Surrogate-model predictions for materials that may not exist:

At the ML-r²SCAN level, GaSb (001) covered by Zr shows an interface energy per unit area of -0.85 J/m².